Machine-learning estimates, not calculations

According to ML-predicted r2SCAN+rVV10, cubic Ag(111) grown on orthorhombic CrSBr(001) (remark: this method failed a lab check: work of separation) has a work per unit area to separate the interface into two free surfaces of 0.35 J/m².

At the ML-predicted r2SCAN+rVV10 level, Pm-3m VRh3(110) on Pnma Nb2C(011) shows a work per unit area to separate the interface into two free surfaces of 4.07 J/m².

At the ML-predicted r2SCAN+rVV10 level, cubic LiGa(100) grown on cubic Mo(100) shows a work per unit area to separate the interface into two free surfaces of 3.8 J/m².

At the ML-predicted r2SCAN+rVV10 level, hexagonal Nb$_{3}$Se$_{4}$(10-10) grown on hexagonal Zr$_{5}$Al$_{3}$C(10-10) shows a work per unit area to separate the interface into two free surfaces of 1.65 J/m².

According to ML-predicted r2SCAN+rVV10, orthorhombic LiC(011) grown on HfO$_{2}$(100) [Pca2$_{1}$] has a work per unit area to separate the interface into two free surfaces of 1.31 J/m².

According to ML-predicted r2SCAN+rVV10, hexagonal PtSn(10-10) grown on tetragonal ZrH$_{2}$(101) has a work per unit area to separate the interface into two free surfaces of 1.44 J/m².

According to ML-predicted r2SCAN+rVV10, cubic NbN(100) grown on cubic AgBr(100) (remark: this method failed a lab check: work of separation) has a work per unit area to separate the interface into two free surfaces of 0.9 J/m².

According to ML-predicted r2SCAN+rVV10, Fm-3m Ag(110) on R-3c Al2O3(0001) (remark: this method failed a lab check: work of separation) has a work per unit area to separate the interface into two free surfaces of 1.16 J/m².

According to ML-predicted r2SCAN+rVV10, cubic Pt(111) grown on hexagonal Nb$_{3}$Te$_{4}$(10-10) has a work per unit area to separate the interface into two free surfaces of 2.16 J/m².

According to ML-predicted r2SCAN+rVV10, tetragonal BaZrN$_{2}$(001) grown on orthorhombic SiSe$_{2}$(110) has a work per unit area to separate the interface into two free surfaces of 0.33 J/m².

At the ML-predicted r2SCAN+rVV10 level, Cmcm TiSi2(010) on P63/mmc Mg(10-10) shows a work per unit area to separate the interface into two free surfaces of 1.9 J/m².

According to ML-predicted r2SCAN+rVV10, P63/mmc YSF(10-10) on Fm-3m MgO(100) has a work per unit area to separate the interface into two free surfaces of 0.51 J/m².

At the ML-predicted r2SCAN+rVV10 level, orthorhombic BeO$_{2}$H$_{2}$(011) grown on tetragonal CaHBr(001) shows a work per unit area to separate the interface into two free surfaces of 0.24 J/m².

At the ML-predicted r2SCAN+rVV10 level, cubic Nb$_{3}$Te(111) grown on rhombohedral Sb$_{2}$Te$_{3}$(0001) (remark: this method failed a lab check: work of separation) shows a work per unit area to separate the interface into two free surfaces of 2.29 J/m².

According to ML-predicted r2SCAN+rVV10, hexagonal CaIn$_{2}$P$_{2}$(10-12) grown on orthorhombic RbO(001) has a work per unit area to separate the interface into two free surfaces of 0.42 J/m².

According to ML-predicted r2SCAN+rVV10, cubic MgAg(110) grown on tetragonal PdS(110) (remark: this method failed a lab check: work of separation) has a work per unit area to separate the interface into two free surfaces of 1.94 J/m².

At the ML-predicted r2SCAN+rVV10 level, W(111) [Im-3m] grown on hexagonal Be(0001) shows a work per unit area to separate the interface into two free surfaces of 4.15 J/m².

According to ML-predicted r2SCAN+rVV10, cubic FeNi$_{3}$(100) grown on cubic PdCu$_{3}$(110) has a work per unit area to separate the interface into two free surfaces of 3.29 J/m².

At the ML-predicted r2SCAN+rVV10 level, 4H SiC(11-20) on Pca21 ZrO2(100) shows a work per unit area to separate the interface into two free surfaces of 3.63 J/m².

According to ML-predicted r2SCAN+rVV10, orthorhombic Ni$_{2}$Si(100) grown on tetragonal NbRu(110) has a work per unit area to separate the interface into two free surfaces of 4.38 J/m².

At the ML-predicted r2SCAN+rVV10 level, cubic YIr$_{2}$(100) grown on cubic Pd(100) shows a work per unit area to separate the interface into two free surfaces of 4.21 J/m².

According to ML-predicted r2SCAN+rVV10, rhombohedral KDyS$_{2}$(0001) grown on tetragonal AgLaOS(001) has a work per unit area to separate the interface into two free surfaces of 0.99 J/m².

According to ML-predicted r2SCAN+rVV10, orthorhombic Ru$_{4}$Si$_{3}$(001) grown on cubic NbN(100) has a work per unit area to separate the interface into two free surfaces of 2.65 J/m².

According to ML-predicted r2SCAN+rVV10, tetragonal Mo$_{2}$N(101) grown on hexagonal InGaO$_{3}$(0001) (remark: this method failed a lab check: work of separation) has a work per unit area to separate the interface into two free surfaces of 2.55 J/m².